The following values are all machine-learning estimates of the named functional's results, rather than calculations or measurements. Some random noise has been added.

If you need the segregation energy (negative when the best interface site is more stable than a site inside the semiconductor) for the H interstitial located at the Si(001)/RuO2 boundary (remark: an idealized interface), estimated r2SCAN gives about -1.27 eV.
For one C atom in place of a host Si atom sitting between the NiGe film and the Si(110) surface (remark: an idealized interface), the bulk-to-interface segregation energy expected from estimated r2SCAN is -0.5 eV.
The value we adopt for the estimated r2SCAN segregation energy (minimum dopant energy over interface sites minus its energy within the semiconductor) of the Sb_Si substitutional defect in the interfacial region of Ag/SiGe(001) (remark: an idealized interface) is -1.0 eV.
The estimated r2SCAN dopant segregation energy for Mg substituting for Si at an interface site in the amorphous Ta0.6Si0.4O2.3/Si(001) stack (remark: an idealized interface; a learned potential made the glass) is about -1.3 eV.
Density functional theory with estimated r2SCAN puts the best-site segregation energy (interface minus semiconductor interior) for the amorphous Hf0.5Zr0.5O1.45N0.36/Si(001) interface with the Sc_i defect (remark: an idealized interface; a learned potential made the glass) at -4.70 eV.
The predicted dopant segregation energy (positive if the dopant prefers the semiconductor interior to every interface site) for the Be/Si(110) interface with Al substituting for Si (remark: an idealized interface), using estimated r2SCAN, is -1.3 eV.
Result for an extra Mo atom between lattice sites at the junction of Sn and Si(001) (remark: an idealized interface), estimated r2SCAN level, segregation energy (negative when the best interface site is more stable than a site inside the semiconductor): -1.1 eV.
In the estimated r2SCAN description of the N_Si substitutional defect placed at the PdSi-on-SiGe(110) interface (remark: an idealized interface), the segregation energy (negative when the best interface site is more stable than a site inside the semiconductor) is -3.0 eV.
The estimated r2SCAN result for the solute segregation energy (energy with the dopant at its preferred interface site less that with it in the semiconductor) of the ReSi/Si(111) interface with the O interstitial (remark: an idealized interface) is 0.2 eV.
What does estimated r2SCAN give for the segregation energy (dopant energy at the best interface site minus that inside the semiconductor) of the Al interstitial in the interfacial region of Os (hcp)/Si(110) (remark: an idealized interface)? about -2.3 eV.
Checked the estimated r2SCAN interfacial dopant segregation energy for the Hf_i defect at an interface site in the CaGe (CrB type)/SiGe(001) stack (remark: an idealized interface) and got -1.3 eV.
For S on the Si sublattice at the interface of Si(111) with an overlayer of HfGe (remark: an idealized interface), estimated r2SCAN gives the dopant segregation energy (best interface site relative to the semiconductor interior, negative if the interface is preferred) as -2.32 eV.
As for a single Pd interstitial at the interface between PtGe2 and Si(110) (remark: an idealized interface), the dopant segregation energy with estimated r2SCAN comes out at about -1.78 eV.
The segregation energy per dopant atom for one Zn atom in an interstitial position at the interface that Si(001) forms with Ga (α-gallium) (remark: an idealized interface), according to estimated r2SCAN, is about -1.2 eV.
Estimated r2SCAN puts the segregation energy (best interface site versus semiconductor bulk, negative values favour pile-up) for the Mo interstitial at the Ti5Sn3/Si(111) interface (remark: an idealized interface) at -3.3 eV.
For reference, the estimated r2SCAN solute segregation energy (energy with the dopant at its preferred interface site less that with it in the semiconductor) for a single Ga atom replacing Si at the plane of contact between Pb and Si(001) (remark: an idealized interface) is -0.69 eV.
Method: estimated r2SCAN; property: segregation energy (final minus initial energy as the dopant leaves the semiconductor interior for the best interface site); structure: N on the Si sublattice at the junction of CoSi2 and Si(110) (remark: an idealized interface); value: about -1.09 eV.
